According to ML-r2SCAN+rVV10, rhombohedral MgPtF$_{6}$ [R$\bar{3}$] has a shear modulus of 33.4 GPa.
According to ML-r2SCAN+rVV10, the (0001) surface of Sc5Si2 [R-3m] has a work function Φ of 3.06 eV.
According to ML-r2SCAN meta-GGA, Zn2SnO4 [P4122] has a direction-averaged coefficient of linear thermal expansion (CLTE) at room temperature of 7.3 ppm/°C.
According to ML-r2SCAN meta-GGA, Y3Au2 on 4H-SiC(000-1) has an interface energy per unit area of 1.25 J/m2.
According to ML-r2SCAN+rVV10, Cs and S on each other's sites in Cs2S [P31m] (charge: 0) has a close anti-site pair energy of 4.24 eV.
At the ML-r2SCAN+rVV10 level, amorphous In$_{11}$Sb$_{36}$Ti$_{53}$ (remark: a learned potential made the glass) shows a modulus of elasticity in tension of 76 GPa.
At the ML-r2SCAN meta-GGA level, $\mathrm{Va_{Ca}}$[0] in orthorhombic Ca$_{2}$LaZn$_{2}$Cu$_{4}$Pt [Cmcm] (Ca-rich) shows a formation energy E$_{f}$ of 2.37 eV.
According to ML-r2SCAN meta-GGA, cubic Zr$_{2}$Ni$_{6}$B$_{9}$Ir$_{21}$ [Fm$\bar{3}$m] has a resistivity ρ at 300 K of 49 μΩ cm.
At the ML-r2SCAN+rVV10 level, cubic TaN(100) covered by cubic NaCl(100), lattice match 2 (remark: this method failed a lab check) shows a work of separation of 0.46 J/m2.
At the ML-HSE06 hybrid DFT level, Y on N's site in LuYN2 [R-3m] (remark: further charges may be stable) shows a trap level E$_{t}$ − E$_{v}$ (+1/0) of 0.98 eV.
At the ML-r2SCAN with HSE06's shift level, amorphous Ga$_{5}$In$_{15}$S$_{76}$Se$_{4}$ (remark: a learned potential made the glass; this method failed a lab check) shows a predicted Tauc gap of 1.85 eV.
According to ML-HSE06 hybrid DFT, CaHg2Mg2O4(OH)F [C2/m] has a predicted E$_{g}$ of 3.33 eV.